Learned estimates of DFT results for known or invented materials (not first-principles results).

ML-r2SCAN+rVV10 run on stack of two Sb4Co2PdSe12 monolayers (remark: this method failed a lab check) finished: work of separation = 0.376 J/m²
ML-r2SCAN+rVV10 run on bilayer NaPH2O2 (remark: this method failed a lab check) finished: work of separation = 0.175 J/m²
ML-r2SCAN+rVV10 run on stack of two PbS monolayers (remark: this method failed a lab check) finished: work of separation = 0.388 J/m²
ML-r2SCAN+rVV10 run on stack of two Ga2PTe2 monolayers (remark: this method failed a lab check) finished: work of separation = 0.276 J/m²
ML-r2SCAN+rVV10 run on stack of two PdSe monolayers (remark: this method failed a lab check) finished: work of separation = 0.573 J/m²
ML-r2SCAN+rVV10 run on stack of two TaMoTe3 monolayers (remark: this method failed a lab check) finished: work of separation = 0.350 J/m²
ML-r2SCAN+rVV10 run on stack of two VTe2 monolayers (remark: this method failed a lab check) finished: work of separation = 0.361 J/m²
ML-r2SCAN+rVV10 run on stack of two TaOsSe4 monolayers (remark: this method failed a lab check) finished: work of separation = 0.356 J/m²
ML-r2SCAN+rVV10 run on stack of two HfCl3 monolayers (remark: this method failed a lab check) finished: work of separation = 0.199 J/m²
ML-r2SCAN+rVV10 run on stack of two MgPTe3 monolayers (remark: this method failed a lab check) finished: work of separation = 0.247 J/m²
ML-r2SCAN+rVV10 run on stack of two W2VSe2 monolayers (remark: this method failed a lab check) finished: work of separation = 0.404 J/m²
ML-r2SCAN+rVV10 run on bilayer Y2GeI2 (remark: this method failed a lab check) finished: work of separation = 0.218 J/m²
ML-r2SCAN+rVV10 run on bilayer Zr2Se3O10 (remark: this method failed a lab check) finished: work of separation = 0.383 J/m²
ML-r2SCAN+rVV10 run on stack of two VOBr2 monolayers (remark: this method failed a lab check) finished: work of separation = 0.235 J/m²
ML-r2SCAN+rVV10 run on stack of two Nb2PtTe6 monolayers (remark: this method failed a lab check) finished: work of separation = 0.357 J/m²
ML-r2SCAN+rVV10 run on stack of two InTeBr monolayers (remark: this method failed a lab check) finished: work of separation = 0.203 J/m²
ML-r2SCAN+rVV10 run on stack of two TaCoSe4 monolayers (remark: this method failed a lab check) finished: work of separation = 0.345 J/m²
ML-r2SCAN+rVV10 run on stack of two Ti5P2Te4 monolayers (remark: this method failed a lab check) finished: work of separation = 0.379 J/m²
ML-r2SCAN+rVV10 run on stack of two BiGeTe3 monolayers (remark: this method failed a lab check) finished: work of separation = 0.291 J/m²
ML-r2SCAN+rVV10 run on two-layer Zn3Si2O5(OH)4 (bulk space group 185) (remark: this method failed a lab check) finished: work of separation = 0.349 J/m²
ML-r2SCAN+rVV10 run on bilayer Nb3IrS8 (remark: this method failed a lab check) finished: work of separation = 0.354 J/m²
ML-r2SCAN+rVV10 run on bilayer AlS3 (remark: this method failed a lab check) finished: work of separation = 0.278 J/m²
ML-r2SCAN+rVV10 run on stack of two FeBi3 monolayers (remark: this method failed a lab check) finished: work of separation = 0.388 J/m²
ML-r2SCAN+rVV10 run on stack of two NbS3 monolayers (remark: this method failed a lab check) finished: work of separation = 0.337 J/m²